- IrMgBa<sub>3</sub>O<sub>6</sub> (space group R-3c): ML-r²SCAN specific heat at constant volume at 298 K 0.32 kJ/(kg K)
- Ga<sub>2</sub>MgTe<sub>4</sub> (space group I-4): ML-r2SCAN+rVV10 and r2SCAN maximum longitudinal piezoelectric coefficient e<sub>33</sub>* 0.1 C/m²
- SrGeN<sub>2</sub> (space group I-42d): ML-r2SCAN shifted to the HSE06 gap static refractive index n(0) 2.2
- AlK<sub>5</sub>O<sub>4</sub> (space group Pca2<sub>1</sub>): ML-r²SCAN cohesive energy 3.8 eV atom⁻¹